Machine-learning estimates, not calculations

formula; symmetry; system; method; remark; result
wurtzite GaN; -; interstitial gallium next to an interstitial hydrogen atom; ML-HSE06; -; complex binding energy (Fermi energy at mid-gap, positive if bound) 0.41 eV
4H-SiC; P63mc; Be on Si's site next to interstitial Mn; surrogate HSE06; -; complex binding energy (Fermi energy at mid-gap, positive if bound) 2.79 eV
ordered zinc-blende InGaAs2; -; rhenium hopping between interstitial positions, q = +2; ML-predicted r2SCAN; -; migration barrier 0.93 eV
cubic diamond (C); -; substitutional aluminum atom next to a substitutional platinum atom; ML-HSE06; -; complex binding energy (Fermi energy at mid-gap, positive if bound) 1.09 eV
c-BN; -; beryllium substituting for boron next to hafnium substituting for boron; estimated HSE06; shallow levels aren't counted; trap level E_t − E_v (0/-) 5.63 eV
cubic Y2O3; Ia-3; I on O's site next to interstitial O; estimated HSE06; -; complex binding energy (neutral defects, positive if bound) 3.77 eV
beta-Ga2O3; C2/m; arsenic substituting for oxygen next to a vacancy on the gallium sublattice; surrogate HSE06; -; complex binding energy (As(O)••• + V(Ga)• → (As(O)-V(Ga))••••, positive if bound) 7.99 eV
rhombohedral perovskite LaAlO3; -; scandium substituting for aluminum next to an interstitial iron atom; surrogate HSE06; -; complex binding energy (Fermi energy at mid-gap, positive if bound) 0.21 eV
α-Al2O3; R-3c; Be on Al's site next to Hf on Al's site; surrogate HSE06; shallow levels aren't counted; trap level E_t − E_v (-/2-) 7.75 eV
cubic GaSb; -; fluorine substituting for antimony next to niobium substituting for gallium; surrogate HSE06; -; complex binding energy (Fermi energy at the valence band edge, positive if bound) 0.47 eV
molybdenite (MoS2); P6_3/mmc; carbon substituting for molybdenum next to indium substituting for molybdenum; ML-HSE06; -; complex binding energy (C(Mo)′ + In(Mo)′′ → (C(Mo)-In(Mo))′′′, positive if bound) -0.01 eV
zinc-blende SiGe; F-43m; interstitial Cr next to interstitial Li, an ordered alloy; ML-HSE06; shallow levels aren't counted; trap level E_t − E_v (2+/+) 0.4 eV
zinc-blende GaP; F-43m; indium substituting for gallium next to magnesium substituting for gallium; estimated HSE06; -; complex binding energy (In(Ga)× + Mg(Ga)′ → (In(Ga)-Mg(Ga))′, positive if bound) 0 eV
bixbyite In2O3; -; tungsten substituting for indium next to a vacancy on the oxygen sublattice; estimated HSE06; -; complex binding energy (Fermi level at the host's own trapped hole's level, positive if bound) -1.79 eV
monoclinic HfO2; P2_1/c; calcium substituting for hafnium next to cadmium substituting for hafnium; ML-HSE06; -; complex binding energy (neutral defects, positive if bound) 0.89 eV
zinc-blende GaAs; F-43m; Cd on Ga's site next to a vacancy of Ga; surrogate HSE06; -; complex binding energy (Cd(Ga)′ + V(Ga)′′ → (Cd(Ga)-V(Ga))′′′, positive if bound) -0.26 eV
InGaZnO4; P2/m; Sc on In's site next to a vacancy of Ga, an ordered alloy; ML-estimated HSE06; -; complex binding energy (Sc(In)• + V(Ga)× → (Sc(In)-V(Ga))•, positive if bound) 0.53 eV
AlN; P63mc; C migration by the interstitial mechanism, wurtzite, charge 0; surrogate r2SCAN; -; migration barrier 2.07 eV
monoclinic ZrO2; -; barium substituting for zirconium next to an interstitial vanadium atom; ML-estimated HSE06; -; complex binding energy (Ba(Zr)′′ + vanadium(i)••• → (Ba(Zr)-vanadium(i))•, positive if bound) 1.74 eV
CaF2; Fm-3m; Be on Ca's site next to W on Ca's site; ML-predicted HSE06; shallow levels aren't counted; trap level E_t − E_v (-/2-) 8.35 eV
c-BAs; -; bromine substituting for arsenic next to an interstitial vanadium atom; estimated HSE06; shallow levels aren't counted; trap level E_t − E_v (3+/2+) 0.05 eV
hexagonal GeO2; -; arsenic substituting for germanium next to niobium substituting for germanium; ML-estimated HSE06; -; complex binding energy (Fermi energy at mid-gap, positive if bound) -0.5 eV
hcp Ru; -; iodine–vacancy pair moving on the ruthenium sublattice; ML-r2SCAN; -; migration barrier 2.34 eV
Ni; Fm-3m; B migration by the vacancy mechanism, fcc, on Ni's site, paired with a vacancy of Ni; ML-predicted r2SCAN; -; migration barrier 1.15 eV